Approximate values from a learned model

Task: estimate the ML-DFT (r2SCAN) result for amorphous Si38N29H33 at 2.407 g/cm³ (remark: a learned potential made the glass).
Answer: static k value 8

Task: estimate the ML-DFT (r2SCAN) result for TaNi3/InGaAs2(001).
Answer: areal energy density of the interface 1.0 J/m2